Estimates for ideal, clean interfaces

compound, method, remark, ideal work of separation [J/m2]
cubic Ti3AlC(100) deposited on monoclinic Lu2Si2O7(110), estimated r2SCAN+rVV10, this method failed a lab check: work of separation, 1.4
cubic Ca(110) deposited on hexagonal WC(10-10), estimated r2SCAN+rVV10, -, 2.79
rhombohedral PtCoO2(0001) deposited on hexagonal Ti(10-10), estimated r2SCAN+rVV10, -, 7.68
cubic SmRh(111) deposited on cubic Pb(110), estimated r2SCAN+rVV10, -, 2.04
tetragonal Fe2B(101) deposited on monoclinic Ba3P14(010), estimated r2SCAN+rVV10, this method failed a lab check: work of separation, 2.12
Hf(0001) on HfC(110) (rock salt structure), estimated r2SCAN+rVV10, "this method has passed no lab check, and failed one on pairs that react", 4.74
rhombohedral KErTe2(0001) deposited on cubic AlP(111)B, estimated r2SCAN+rVV10, -, 0.29
hexagonal HfB2(10-11) deposited on tetragonal Na4OI2(001), estimated r2SCAN+rVV10, this method failed a lab check: work of separation, 0.72
orthorhombic SrSn(111) deposited on orthorhombic ZrPtGe(100), estimated r2SCAN+rVV10, -, 1.92
Pm-3n Mo3Ge(100) on P-3m1 ZrTe2(0001), estimated r2SCAN+rVV10, -, 1.69
tetragonal Ta4N5(100) deposited on orthorhombic Ca2GeO4(101), estimated r2SCAN+rVV10, this method failed a lab check: work of separation, 1.62
cubic ThN(100) deposited on tetragonal Gd2BiO2(001), estimated r2SCAN+rVV10, -, 1.97